Within ML-r²SCAN, the (100) facet of Zr2AcLiN4 [No. 63] is found to have an ionization potential (IP) of 3.36 eV. Within ML-r²SCAN+rVV10, 2L-AgSN2H3 (remark: this method failed a lab check) is found to have a work of separation W_sep of 0.397 J/m2. Within ML-r²SCAN with HSE06 band edges, an arsenic dopant on a germanium site in GeSe2O6 [No. 14] (under the most favorable growth conditions for the defect) (remark: further charges may be stable) is found to have a defect formation enthalpy with the Fermi energy at midgap of 0.43 eV. Within ML-r²SCAN, Cd4ThRb18As2O20 [No. 2] is found to have a rigidity modulus of 13.7 GPa. cubic Rb2S (110) covered by cubic TiRu (110) was studied in ML-r²SCAN+rVV10 (remark: this method failed a lab check), where its W_sep equals 1.16 J/m2. Within ML-r²SCAN, the (001) facet of NiGaTmGe2 [No. 4] is found to have a workfunction of 4.28 eV. The (115) facet of AuCu15Sb4 [No. 123] was studied in ML-r²SCAN, where its r2SCAN Ead(CO) equals -0.87 eV. The (301) facet of C12H15NO6 [No. 4] was studied in ML-r²SCAN, where its γ_surf equals 0.13 J/m2. Within ML-r²SCAN+rVV10, rhombohedral Ba3As2O8 (01-12) covered by tetragonal TaMoN (001) (remark: this method failed a lab check) is found to have a W_sep of 0.86 J/m2. Within ML-r²SCAN+rVV10, Na2O (111) covered by CuAu (101) (remark: this method failed a lab check) is found to have a W_sep of 0.58 J/m2. Within ML-r²SCAN, Sc4CaSi3O13 [No. 173] is found to have a static dielectric constant κ of 13.7. A neutral missing hydrogen atom in CaH4P2O8 [No. 2] (H-rich chemical potentials) was studied in ML-r²SCAN, where its energy of formation equals 3.56 eV. Tc3Nb deposited on a-HfO2 was studied in ML-r²SCAN (remark: a learned potential made the glass; this method failed a lab check), where its Φm,eff equals 3.97 eV. Within ML-r²SCAN+rVV10, Re20Sb9As3Ir4Pd12 [No. 1] is found to have a predicted band gap of 0.00 eV. largely disordered AuLa deposited on a-ZrO2, interfacial oxygen 4.5 nm⁻² was studied in ML-r²SCAN (remark: a learned potential made the glass), where its unrelaxed interfacial separation energy per unit area equals 3.95 J/m2. Within ML-r²SCAN+rVV10, In7LiSb6As4 [No. 29] is found to have a predicted band gap of 0.21 eV. Pd4PtZn3 [Pmmm] was studied in ML-r²SCAN, where its predicted band gap equals 0.00 eV. a-Ge0.72Ga0.28O1.86 was studied in ML-r²SCAN with HSE06's shift (remark: a learned potential made the glass; this method failed a lab check), where its predicted optical band gap Eg from the Tauc plot equals 4.13 eV. MnNi6Zr [No. 123] was studied in ML-r²SCAN, where its rigidity modulus equals 86 GPa. Bi2TiO5 [No. 20] was studied in ML-r²SCAN, where its predicted band gap equals 2.87 eV. Within an ML model of the study of a defect (r²SCAN, against HSE06's band edges), interstitial Ag in RaSn3O4 [P-62c] (remark: further charges may be stable) is found to have a defect formation energy E_f (EF at midgap, most favorable chemical potentials) of 1.48 eV. Within ML-r²SCAN, amorphous B60Bi26Ti14 oxide (remark: a learned potential made the glass) is found to have a low-frequency dielectric constant of 12.3. Within ML-r²SCAN+rVV10, a-Zr0.41Mg0.33Si0.26O1.67 (remark: a learned potential made the glass) is found to have a material density of 4.02 g/cc. Within ML-r²SCAN, Au2Mg5Ba [No. 71] is found to have a rigidity modulus of 20.2 GPa. Mg3Ca deposited on a-SiO2 was studied in ML-r²SCAN (remark: a learned potential made the glass; this method failed a lab check), where its Φm,eff equals 3.08 eV. a-Ta0.06Si0.3Sb0.21S0.43 was studied in ML-r²SCAN+rVV10 (remark: a learned potential made the glass), where its material density equals 3.31 g/cc. Within ML-HSE06+D3, NiGdGa [No. 52] is found to have an E_form of -0.61 eV per atom. Within ML-r²SCAN, the (010) facet of ZnLa3 [No. 63] is found to have a γ_surf of 0.72 J/m2. InZnNbTi [No. 47] was studied in ML-r²SCAN, quasi-harmonic to first order, where its r²SCAN orientation-averaged coefficient of linear thermal expansion at room temperature equals 9.8 ×10⁻⁶ K⁻¹. Within ML-r²SCAN, BiLi5O [No. 63] is found to have an effective mass (holes) of 0.37 m₀. Within ML-GW (G0W0 from HSE06), SrMn2Tl2S4 [No. 72] is found to have a predicted band gap of 2.67 eV. Within ML-r²SCAN, Tm2ClO2F [P-43m] is found to have an E_form of -3.81 eV per atom.